formula	space group	case	functional	remark	result
Al0.875Ga0.125As0.9375Sb0.0625/AlAs interface, coherently strained to (110)-oriented GaAs0.125P0.875	-	-	ML-HSE06 + spin-orbit coupling	this method failed a lab check	CBM of the second layer relative to the first layer 0.00 eV
Fe51Ni21Nb6B22 metallic glass (at.%)	-	-	ML-r²SCAN	a learned potential made the glass	mass density 7.67 g/cm3
NaPbB5O9	P21/c	N on O's site, in the growth that favours it most	ML-r2SCAN with HSE06 band edges	further charges may be stable	defect formation energy at mid-gap 1.62 eV
a-ZrO2–WO3 (68 mol% ZrO2, 32 mol% WO3)	-	-	ML-r2SCAN with HSE06's shift	a learned potential made the glass; this method failed a lab check	predicted Tauc-plot optical bandgap 4.19 eV
ErMnO5	C2221	-	ML-PBE0	-	high-frequency dielectric constant ε∞ 3.97
diarsenic pentoxide (As2O5)	P-3m1	-	ML-r²SCAN	-	rigidity modulus 61 GPa
Hf4Hg8IrPd	Im-3	-	ML-r²SCAN	-	rigidity modulus 34.3 GPa
monolayer arsenene on Pd(110)	-	-	ML-r2SCAN+rVV10 with HSE06 band edges	this method failed a lab check	n-type Schottky barrier 0.98 eV
Ba2InTiTe5	Cmc21	-	ML-r2SCAN+rVV10	-	bulk modulus 33.5 GPa
Ba6AgN	R-3	-	ML-r²SCAN	-	formation energy -0.25 eV/atom
hafnium dioxide (HfO2)	Pbcn	(111) surface plane	an ML model of the study of adsorption in HSE06+D4 (starting from r2SCAN's structures)	-	ΔE_ads of H (HSE06-D4) 0.97 eV
Cm AlGa3N4(010) [wurtzite (11-20)] on P63/mmc SrCuAs(0001)	-	-	ML-r2SCAN+rVV10	this method failed a lab check	work of separation per unit area 1.06 J m⁻²